Output of a DFT surrogate for known or invented materials (not first-principles results)

Q: What does ML-DFT (r2SCAN) give for the Ru-Co-Zn compound Ru4CoZn5 in No. 123?
A: The second-order elastic constant C66 is 121.8 GPa.

Q: What does ML-DFT (r2SCAN) give for the Mg-Pt-Ag compound MgPtAg in No. 12?
A: The interband ε2 at 0.5 eV is 49.

Q: What does ML-DFT (r2SCAN) give for Li3Zn2Sn2 in Immm?
A: The second-order elastic constant C12 is 27 GPa.

Q: What does ML-r2SCAN with HSE06's shift give for amorphous 71.9SiO2–12.4Na2O–15.7SrO (mol%) (remark: a learned potential made the glass; this method failed a lab check)?
A: The n at 633 nm is 1.527.

Q: What does ML-DFT (r2SCAN) give for SrCaCrSiGe2 in P1?
A: The largest phonon DOS gap is 37 cm-1.

Task: estimate the ML-DFT (r2SCAN) result for FeZnIr2Ni2Sc2 in No. 115.
Answer: volume-normalized absorption cross section of a small nanosphere in water (700–1350 nm) 4.32 μm²/μm³

Q: What does ML-DFT (r2SCAN) give for the sodium lithium rhodium hydride Na2LiRhH6 in No. 164?
A: The me* along c is 0.71 m0.

Task: estimate the ML-hybrid DFT (HSE06) result for TlBSe2S in No. 9.
Answer: estimated smallest direct gap 2.15 eV

Task: estimate the ML-DFT (r2SCAN) result for ZnAl2Y3CaGe3 in No. 129.
Answer: interband ε2 at 2 eV 19.1

Q: What does ML-DFT (r2SCAN) give for Li2HgSnSe4 in P-42m?
A: The T_Debye is 180 K.

Q: What does ML-r2SCAN and r2SCAN+rVV10 give for K6BaTe13Pt10 in No. 176?
A: The refractive index is 3.19.

Task: estimate the ML-r2SCAN+rVV10 result for Fm-3m ThN(111) on P4/nmm LaOCl(001).
Answer: shortest film–substrate distance 2.82 angstrom

Task: estimate the ML-r2SCAN+rVV10 result for LiLaSe2 in R-3m (at 300 K).
Answer: thermal-conductivity-weighted median phonon lifetime 4.3 ps

Q: What does ML-DFT (r2SCAN) give for the Cu-Fe compound Cu2Fe3 in No. 71?
A: The interband ε2 at 1.25 eV is 18.9.

Q: What does ML-r2SCAN+rVV10 and r2SCAN give for ZnCd2Te2S in Cc?
A: The maximum longitudinal piezoelectric voltage coefficient is 33 mV m/N.

Q: What does ML-DFT (r2SCAN) give for SmAgP2 in Pnma?
A: The total DOS at the Fermi energy is 0.123 per eV per atom.